InTe2 (P-3m1), (0001) surface; ML-vdW-DF-cx; workfunction 5.48 eV
Ru4Cu3 (Pnma), (010) surface; ML-r2SCAN; workfunction 4.63 eV
(211) cubic Y$_2$RhAg surface (Fm$\bar{3}$m, no. 225); ML-PBEsol; workfunction 3.23 eV
Ba7Zn2Ag2 (Imm2), (100) surface; ML-r2SCAN; workfunction 2.37 eV
(201) tetragonal Tm$_2$SrGe$_2$ surface (P4/mbm, no. 127); ML-r2SCAN; workfunction 3.28 eV
(100) orthorhombic SrMn$_4$P$_2$ surface (Cmmm, no. 65); ML-r2SCAN+rVV10; workfunction 3.64 eV
(112) tetragonal LaPb$_4$ surface (I4/mmm, no. 139); ML-r2SCAN; workfunction 3.69 eV
NiRhBe2 (Fm-3m), (111) surface; ML-r2SCAN; workfunction 4.54 eV